Predictions of a model fitted to DFT (not first-principles results).

ML-r2SCAN with HSE06's shift predicts that (Ti0.55Te0.45)O2 glass (remark: a learned potential made the glass; this method failed a lab check) has a predicted Tauc optical gap of 3.62 eV.
ML-r2SCAN gives the (100) surface of InAlP2 (space group P-42c) an ionization potential of 5.74 eV.
ML-r2SCAN+rVV10 gives (NO)F·4HF (space group Cc) an effective mass of electrons of 12.3 mₑ.
ML-r2SCAN predicts that a FeNi/Al2O3 gate stack, with 2 interfacial O atoms per nm² (remark: a learned potential made the glass; this method failed a lab check) has an effective gate work function φm,eff of 4.79 eV.
ML-r2SCAN predicts that Mg2HgCdS4 (space group I-42m) has an isotope-pure κph at room temperature, averaged over directions (BTE, r2SCAN) of 3.5 W/mK.
ML-r2SCAN gives Zr4Sb3 (space group I-43d) an electrical resistivity at 300 K of 96 uOhm cm.
ML-r2SCAN with HSE06 band edges predicts that the YAg/Ge(001) metal-semiconductor junction (remark: this method failed a lab check) has a Schottky barrier to the conduction band of 0.24 eV.
ML-HSE06 predicts that LaGa5B4Sb2O20 (space group P2_1/c) has a predicted VBM–CBM gap of 5.17 eV.
ML-r2SCAN+rVV10 with HSE06 band edges predicts that R-3 La4Ti3O12(01-12) on Pm-3m SrTiO3(110) has a valence band offset Ev(La4Ti3O12) − Ev(SrTiO3) of 0.03 eV.
ML-r2SCAN gives Sc and Co on each other's sites in Sc2CoZn (space group P4/mmm) (charge: 0) an E_f (close antisite pair) of 2.25 eV.
ML-r2SCAN gives beta-ZrMo2O8 (remark: without LO-TO splitting) an ω_max(Γ) of 981 cm-1.
ML-r2SCAN predicts that amorphous SiO2/HfO2 with an oxide layer of 75% Ba and 25% C (remark: a learned potential made the glass; this method failed a lab check; the HfO2 is largely crystalline) has a Vth shift of -1.288 V.
an ML model of the study of adsorption in HSE06+D4 (starting from r2SCAN's structures) predicts that Li2HgSiSeS3(010) (space group Cm) has a CO adsorption energy (HSE06+D4) of -0.53 eV.
ML-r2SCAN predicts that TaIr2B2 (space group Cc) has a free-carrier plasma frequency of 3.19 eV.
ML-r2SCAN+rVV10 gives amorphous Te61Ti18Ta14Sc7 oxide (remark: a learned potential made the glass) a density ρ of 5.52 g/cm^3.
ML-r2SCAN predicts that ScAl2F9 (space group P-3m1) has a predicted VBM–CBM gap of 7.14 eV.
ML-r2SCAN+rVV10 gives K3Li3As2 (space group R-3m) a hole effective mass of 1.98 mₑ.
ML-r2SCAN+rVV10 with HSE06 band edges predicts that a chlorine-for-selenium substitution (Cl_Se) in GeSe2 (space group P2_1/c) (in the growth environment that most promotes this defect) (remark: further charges may be stable) has a ΔHf (EF = E_VBM + Eg/2) of 0.99 eV.
ML-r2SCAN+rVV10 gives KSrTaS4 (space group P2_1/m) a bulk modulus K of 23.5 GPa.
ML-r2SCAN predicts that NbAu2 on c-BN(110) has an interface energy per unit area of 3.69 J/m2.
ML-G0W0 with spin-orbit coupling gives SrLaTcN4 (space group P2_1/m) a predicted VBM–CBM gap of 3.19 eV.
ML-r2SCAN+rVV10 with HSE06 band edges predicts that a potassium-site vacancy (V_K) in KInThCl6 (space group P-62c) (remark: further charges may be stable) has a (0/-1) thermodynamic transition level above the valence band edge of 1.13 eV.
ML-HSE06 predicts that a niobium-for-platinum substitution (Nb_Pt) in Pt3TiO8 (space group I-42m) (remark: further charges may be stable) has a (0/-1) thermodynamic transition level above the valence band edge of 2.23 eV.
ML-r2SCAN predicts that La8Zn7CuC8 (space group Cm) has a shear modulus of 20.3 GPa.
ML-r2SCAN+rVV10 predicts that P63/mmc Zr2N2S(0001) on Pm-3n Mo3Ga(100) (remark: this method failed a lab check) has a work of separation W_sep of 2.61 J/m2.
ML-r2SCAN gives Si31Y3.8O59.9N5.2 glass (remark: a learned potential made the glass) a predicted bandgap with tail states of 4.13 eV.
ML-r2SCAN+rVV10 gives amorphous Al53Ga47 oxide (remark: a learned potential made the glass) a modulus of elasticity in tension of 137 GPa.
an ML model of a learned potential predicts that germanium-silicon glass (41 at.% Ge and 59 at.% Si) has a density ρ of 4.22 g/cm^3.
ML-r2SCAN predicts that amorphous SiO2/HfO2 with an oxide layer of 75% Lu and 25% C (remark: a learned potential made the glass; this method failed a lab check; the HfO2 is largely crystalline) has a Vth shift of -0.279 V.
ML-r2SCAN with HSE06 band edges predicts that the ScCo/Si(111) metal-semiconductor junction, with P segregated at the interface (remark: this method failed a lab check) has a Schottky barrier to the conduction band of 0.26 eV.
ML-r2SCAN+rVV10 gives Ru(0001) on SrO-ended SrTiO3(001) (cubic perovskite structure) (remark: this method failed a lab check) a work of separation W_sep of 0.88 J/m2.
ML-r2SCAN+rVV10 predicts that RbSnSb (space group R3m) has an effective mass of electrons of 0.238 mₑ.